Surrogate-model predictions

1. YGe₃(010) (Cmcm)/aluminum(111) (Fm3̄m) stack: ML-estimated r2SCAN+rVV10 work of separation 1.91 J/m²
2. tin dioxide (101) (P4₂/mnm)/CaMg₂Sb₂(101̄1) (P3̄m1) stack: ML-estimated r2SCAN+rVV10 work of separation 1.41 J/m²
3. indium(110) (I4/mmm)/palladium silicide (0001) (P6̄2m) stack: ML-estimated r2SCAN+rVV10 work of separation 2.2 J/m²
4. calcium stannate (100) (Pnma)/yttrium scandate (100) (Pnma) stack: ML-estimated r2SCAN+rVV10 work of separation 3.41 J/m²
5. Fm-3m Na2Se(110) on C2/m Lu2Si2O7(010): ML-estimated r2SCAN+rVV10 work of separation 1.19 J/m²
6. VFeSb(110) (F4̄3m)/magnesium oxide (100) (Fm3̄m) stack: ML-estimated r2SCAN+rVV10 work of separation 0.83 J/m²
7. YNi₂(111) (Fd3̄m)/AuSn(0001) (P6₃/mmc) stack: ML-estimated r2SCAN+rVV10 work of separation 3.53 J/m²
8. TmAu(110) (Pm3̄m)/trititanium aluminide (0001) (P6₃/mmc) stack: ML-estimated r2SCAN+rVV10 work of separation 2.92 J/m²
9. titanium monoboride (210)–vanadium(110) interface: ML-estimated r2SCAN+rVV10 (remark: this method has passed no lab check, and failed one on pairs that react) work of separation 4.79 J/m²
10. Fm-3m SrSe(100) on P4/nmm LaCuOS(001): ML-estimated r2SCAN+rVV10 work of separation 0.91 J/m²
11. AlTi₄N₃(0001) (P6₃/mmc)/YPt₂(110) (Fd3̄m) stack: ML-estimated r2SCAN+rVV10 work of separation 4.38 J/m²
12. nickel disilicide (110) (Fm3̄m)/FeAl₆(001) (Cmcm) stack: ML-estimated r2SCAN+rVV10 work of separation 1.89 J/m²
13. indium(110) (I4/mmm)/zirconium tritelluride (001) (P2₁/m) stack: ML-estimated r2SCAN+rVV10 work of separation 0.57 J/m²
14. P-31m Li2ZrF6(10-10) on Imm2 SrSi6N8(100): ML-estimated r2SCAN+rVV10 work of separation 1.71 J/m²
15. cadmium selenide (112̄0) (P6₃mc)/copper gallium diselenide (101) (I4̄2d) stack: ML-estimated r2SCAN+rVV10 work of separation 0.44 J/m²
16. Pm-3m ScAl3(110) on Fm-3m Th(110): ML-estimated r2SCAN+rVV10 work of separation 2.43 J/m²